Predictions of a model fitted to DFT for known or invented materials (not calculations)

According to ML-HSE06 with spin–orbit coupling, GaSb₀.₆₂₅As₀.₃₇₅/Ga₀.₉₃₇₅Al₀.₀₆₂₅As, coherently strained to (001)-oriented GaAs (remark: this method failed a lab check) has a conduction band offset (Al₀.₀₆₂₅Ga₀.₉₃₇₅As relative to GaAs₀.₃₇₅Sb₀.₆₂₅) of -0.2 eV.
According to ML-HSEsol, BeAg₂SiTeS₃ in P1 has a predicted energy gap of 2.6 eV.